* EuV2O6 (P4/mmm): ML-DFT-r2SCAN intraband plasma frequency 1.08 eV
* TmTaOs2 (P4/mmm): ML-DFT-r2SCAN (remark: 4f levels left out) estimated energy gap 0.00 eV